Estimated by a model fitted to DFT

monoclinic HfO2 (P21/c), N_O substitutional defect in the first coordination shell of an interstitial Fe atom; ML-predicted HSE06; binding energy (attraction positive) for N_O(-1) + Fe_i(+2) → N_O–Fe_i(+1) 1.41 eV